Estimated by a model fitted to DFT

Crystal  Symmetry  System  Theory  Remark  Result
wurtzite GaN  P63mc  Be on Ga's site next to Cu on Ga's site  ML-HSE  shallow levels aren't counted  acceptor level (0/1-) above E<sub>v</sub> 0.64 eV
monoclinic HfO2  P21/c  La on Hf's site next to Se on O's site  ML-predicted HSE  -  pair binding energy (isolated defects minus complex) for Fermi level at the host's own trapped hole's level 0.53 eV